Machine-learning estimates for possibly hypothetical materials

an InₓGa₁₋ₓAs (x = 0.5)/In₀.₆₂₅Al₀.₃₇₅As₀.₅₆₂₅P₀.₄₃₇₅ heterostructure on a (001) InP substrate was studied in ML-HSE06 with spin–orbit coupling (remark: this method failed a lab check), where its hole barrier from In₀.₅Ga₀.₅As into In₀.₆₂₅Al₀.₃₇₅As₀.₅₆₂₅P₀.₄₃₇₅ equals 0.35 eV.

Within ML-r²SCAN, ErFe6Al6 [I-4] is found to have a plasma energy of 2.52 eV.

a RuAl(110) coating on rock salt-type LiF(110) was studied in ML-r²SCAN+rVV10 with HSE06 band edges, where its Schottky barrier to the conduction band equals 5.74 eV.

the TeO₃(112̄0)/CaCN₂(011̄2) interface was studied in ML-r²SCAN+rVV10 with HSE06 band edges, where its hole barrier from TeO₃ into CaCN₂ equals -2.45 eV.

Within ML-HSE, a Cu vacancy in KCuGeS₃ [No. 15] (remark: further charges may be stable) is found to have a (0/-) CTL above the VBM of 0.27 eV.

Within ML-r²SCAN+rVV10, two-layer MnSb₂Se₄ (remark: this method failed a lab check) is found to have a work of separation of 0.307 J/m².

Within ML-r²SCAN, CoYCu [No. 129] is found to have a formation enthalpy of -0.10 eV/atom.

Within ML-r²SCAN+rVV10 with HSE06 band edges, a Mg-for-La substitution in La₃Sc₂AsS₉ [No. 36] (remark: further charges may be stable) is found to have a (0/-) CTL above the VBM of 0.38 eV.

Zn₃BN₃ [No. 198] was studied in ML-r²SCAN, where its valence-band hole effective mass equals 2.18 m_0.

CeBr2Cl6 [Immm] was studied in ML-r²SCAN+rVV10, where its electron band mass equals 26.6 m_0.

Within ML-HSE, InTiTaO₆ [No. 30] is found to have a predicted bandgap energy of 4.62 eV.

Within ML-r²SCAN+rVV10, Pb3Se [Pmm2] is found to have a plasma energy of 4.68 eV.

Within ML-r²SCAN, a neutral Sb vacancy in La₂Pt₃CuSb₄ [No. 115] (Sb-rich conditions) is found to have a defect formation energy of 0.90 eV.

Within ML-r²SCAN, a neutral Pt vacancy in ZnTe12Ir4Pt [P-4m2] (Pt-rich) is found to have a defect formation energy of 1.92 eV.

Within ML-r²SCAN+rVV10, SbTeS5 [P1] is found to have a predicted bandgap energy of 1.39 eV.

Within ML-r²SCAN+rVV10, two-layer Sr₂CoO₂Br₂ (remark: this method failed a lab check) is found to have a work of separation of 0.334 J/m².

Within ML-r²SCAN, a dilute Au solute in Nb [P6/mmm] is found to have a solution energy relative to the elemental solute of -0.66 eV.

Within ML-r²SCAN+rVV10, F-43m AlP(110) on P4/mmm MnPd(110) (remark: this method failed a lab check) is found to have a work of separation of 1.98 J/m².

Ca₆Ac₂Ga₄O₁₅ [No. 9] was studied in ML-r²SCAN, where its valence-band hole effective mass equals 6.0 m_0.

amorphous Si61Ti36Y3 oxynitride with 25% N was studied in an ML model of a learned potential, where its volumetric mass density equals 3.10 g cm⁻³.

Within ML-r²SCAN, the Er₃Mn₄Th₄ (101) surface [No. 71] is found to have a r2SCAN-calculated oxygen adsorption energy ΔE_O of -3.40 eV.

Within ML-r²SCAN, YPtGa6 [P4/mmm] is found to have a formation enthalpy of -0.53 eV/atom.

Pb₅Te₂Ti₃O₁₅ [No. 25] was studied in ML-HSE, where its ε_inf equals 5.36.

MoO3 [P6mm] was studied in ML-r²SCAN, where its ε∞ (r2SCAN) equals 5.10.

Within ML-r²SCAN, Ag₃PdF₆ [No. 69] (remark: without LO-TO splitting) is found to have a maximum zone-center phonon frequency (no LO-TO splitting) of 501 cm-1.

Within ML-GGA-PBEsol, the CaGa₅Si₃ (101) surface [No. 6] is found to have a work function φ of 4.04 eV.

Ni2Si on AlN(10-10) was studied in ML-r²SCAN with HSE06 band edges (remark: this method failed a lab check), where its Schottky barrier to the conduction band equals 2.71 eV.

Within ML-r²SCAN with HSE06 band edges, α-FeSi₂ on top of AlN(0001) (remark: this method failed a lab check) is found to have a Schottky barrier to the conduction band of 2.43 eV.

Within ML-r²SCAN+rVV10 with HSE06 band edges, Mo(110) on Sr-ended SrSnO3(010) (orthorhombic perovskite structure) is found to have a Schottky barrier to the conduction band of -0.13 eV.

Within ML-r²SCAN, Re₃Hf on top of a-HfO₂, with 4.5 O/nm² at the interface (remark: a learned potential made the glass; this method failed a lab check) is found to have an effective metal work function of 4.07 eV.

Within ML-HSE, a Pb vacancy in GePbSe [No. 185] (remark: further charges may be stable) is found to have a (0/-) CTL above the VBM of 0.03 eV.

Within ML-r²SCAN with HSE06 band edges, a N-for-O substitution in LaNbO₄ [No. 15] (at the defect's most favorable μ limit) (remark: further charges may be stable) is found to have a defect formation energy with EF halfway between the VBM and CBM of 1.72 eV.